Estimated by a model fitted to DFT

monoclinic HfO2 (space group P21/c), Na on Hf's site next to Nb on Hf's site
functional: surrogate HSE06 hybrid DFT
remark: shallow levels aren't counted
transition level below conduction band (+1/0): 5.03 eV

zincblende silicon carbide, pair made of a vanadium-for-Si substitution and a B-for-Si substitution
functional: surrogate HSE06 hybrid DFT
binding energy (positive if they attract) (B_Si(-1) + vanadium_Si(0) → B_Si–vanadium_Si(-1)): 0.13 eV